Machine-learning estimates, not calculations

1. InGaZnO4 [P2/m, no. 10], As-W pair (As_O–W_In), ordered alloy structure: ML-predicted HSE06 (remark: shallow levels aren't counted) charge-state transition level (3+/2+) referenced to the VBM 0.99 eV
2. monoclinic ZrO2 [P21/c, no. 14], Sb_i migration, q = +1: ML-predicted HSE06 migration barrier 2.31 eV
3. wurtzite BeO [P63mc], Li on Be's site next to Mg on Be's site: surrogate HSE06 binding energy Eb (positive means attraction) for Li_Be⁰ + Mg_Be⁺ -> (Li_Be-Mg_Be)⁺ 0.39 eV
4. wurtzite ZnO [P63mc, no. 186], Be-N pair (Be_Zn–N_i): ML-predicted HSE06 (remark: shallow levels aren't counted) charge-state transition level (0/−) referenced to the VBM 1.97 eV